Calculated results with some random noise added

Compound	Symmetry	System	Method	Remark	Result
wurtzite GaN	-	Mn(Ga)-Mg(Ga) complex	approximate HSE06	-	(-1/-2) defect level above the top of the valence band 2.07 eV
zircon-type HfSiO4	-	H(i)-H(i) complex	approximate HSE06	-	pairing energy (isolated defects minus complex) for EF at the CBM 0.29 eV
B1 MgO	-	V(O)-F(O) complex	approximate HSE06	-	pairing energy (isolated defects minus complex) for EF at the CBM -0.14 eV
zinc-blende AlAs	F-43m, no. 216	V(As)-mediated P(As) diffusion, charge state -1	approximate HSE06	-	3D migration barrier 3.23 eV
α-quartz SiO2	-	C(O)-C(O) complex	approximate HSE06	the host may rearrange around C_O–C_O(+2)	(+2/0) defect level above the top of the valence band 2.14 eV
HfO2	Pca21	Al on Hf's site next to N on O's site	approximate HSE06	-	pairing energy (isolated defects minus complex) for neutral pair from neutral constituents 1.56 eV
fcc Al	Fm-3m, no. 225	vacancy-mediated vanadium diffusion on the Al sublattice	approximate r²SCAN	-	3D migration barrier 1.46 eV
beta-Ga2O3	C2/m	Fe on Ga's site next to Ge on Ga's site	approximate HSE06	-	pairing energy (isolated defects minus complex) for (Fe(Ga)-Ge(Ga))[0] from Fe(Ga)[-1] + Ge(Ga)[+1] 0.41 eV
alpha-quartz GeO2	-	V(Ge)-F(O) complex	approximate HSE06	a lower state of F_O–v_Ge(+2) may be missing; F_O–v_Ge can rearrange into a lower defect; v_Ge can rearrange into a lower defect	pairing energy (isolated defects minus complex) for (F(O)-V(Ge))[+2] from F(O)[+1] + V(Ge)[0] + h⁺ 4.55 eV
c-Si	-	Si(i)-Al(Si) complex	approximate HSE06	Al_Si–Si_i(+2) has rearranged away from the named sites	pairing energy (isolated defects minus complex) for (Al(Si)-Si(i))[+2] from Al(Si)[-1] + Si(i)[+2] + h⁺ 2.75 eV
HfZrO4	Pc, no. 7	H(i)-Al(Hf) complex, ordered alloy	approximate HSE06	-	pairing energy (isolated defects minus complex) for (Al(Hf)-H(i))[+1] from Al(Hf)[0] + H(i)[+1] 0.02 eV
m-ZrO2	-	La(Zr)-Ca(Zr) complex	approximate HSE06	the host may rearrange around Ca_Zr–La_Zr(+2); the host may rearrange around Ca_Zr–La_Zr(0)	(+2/0) defect level above the top of the valence band 0.85 eV
zinc-blende ZnSe	F-43m, no. 216	In interstitial migration, charge state +1	approximate HSE06	-	3D migration barrier 0.58 eV
corundum Al2O3	R-3c, no. 167	Ag interstitial migration, charge state +1	approximate r²SCAN	-	migration barrier within the (0 0 1) plane 1.46 eV
c-BN	-	V(N)-Be(B) complex	approximate HSE06	-	(+2/+1) defect level above the top of the valence band 1.06 eV
zinc-blende GaP	F-43m	S on P's site next to a vacancy of P	approximate HSE06	the host may rearrange around S_P–v_P(0); S_P–v_P can rearrange into a lower defect; v_P can rearrange into a lower defect	pairing energy (isolated defects minus complex) for neutral pair from neutral constituents 1.81 eV
4H-SiC	P63mc	As on Si's site next to interstitial C	approximate HSE06	-	pairing energy (isolated defects minus complex) for (As(Si)-C(i))[+2] from As(Si)[+1] + C(i)[+1] -0.94 eV
tetragonal SrTiO3	I4/mcm, no. 140	Fe(Ti) defect	approximate HSE06	sensitive to the host's soft mode; the perfect host can distort, which the reference lacks	(-1/-2) defect level above the top of the valence band 2.82 eV
InGaZnO4	P2/m	Sn on Ga's site next to a vacancy of In, an ordered alloy	approximate HSE06	Sn_Ga–v_In(-2) can rearrange into a lower defect; Sn_Ga–v_In can rearrange into a lower defect	pairing energy (isolated defects minus complex) for (Sn(Ga)-V(In))[-2] from Sn(Ga)[+1] + V(In)[-3] 1.11 eV
zircon-type ZrSiO4	-	V(O)-Al(Si) complex	approximate HSE06	-	(0/-1) defect level below the bottom of the conduction band 2.15 eV
wurtzite AlN	-	H(i)-H(i) complex	approximate HSE06	-	pairing energy (isolated defects minus complex) for EF at midgap 0.72 eV
rutile SnO2	P42/mnm, no. 136	V(O)-Nb(Sn) complex	approximate HSE06	at or just beyond a band edge in HSE06	(+1/0) defect level above the top of the valence band 3.39 eV
anatase TiO2	I41/amd, no. 141	W interstitial migration, charge state +4	approximate r²SCAN	-	3D migration barrier 1.91 eV
zinc-blende SiGe	-	H(i)-H(i) complex, ordered alloy	approximate HSE06	-	pairing energy (isolated defects minus complex) for (H(i)-H(i))[0] from H(i)[-1] + H(i)[+1] 1.94 eV